Output of a DFT surrogate for materials that may not exist (not first-principles results)

Calculations on the (001) surface of Gd2EuO3ClF2 (space group P4/nmm) with ML-r²SCAN+rVV10 yield an ionisation energy of 7.1 eV. Calculations on the (201̄) Sr₂GdRuO₆ surface (space group C2/m) with ML-r2SCAN meta-GGA yield an ionisation energy of 3.4 eV. Calculations on the (111̄) Hf₇SiO₁₆ surface (space group Pc) with ML-r2SCAN meta-GGA yield an ionisation energy of 6.9 eV. Calculations on the (100) facet of Mg₂(CK₂O₂P)(BO₃) (space group P2₁) with ML-r²SCAN+rVV10 yield an ionisation energy of 4.0 eV. Calculations on the (001) Cs₂Pd₃Se₄ surface (space group Fmmm) with ML-r²SCAN+rVV10 yield an ionisation energy of 3.6 eV. Calculations on the (101̄0) PbSn₂GaAl₃O₁₁ surface (space group P6₃mc) with ML-r2SCAN meta-GGA yield an ionisation energy of 6.3 eV. Calculations on the (010) surface of CuGe2O3 (space group Pnma) with ML-r²SCAN+rVV10 yield an ionisation energy of 5.1 eV. Calculations on the (100) CsScI₄ surface (space group Pm3̄m) with ML-r²SCAN+rVV10 yield an ionisation energy of 6.1 eV.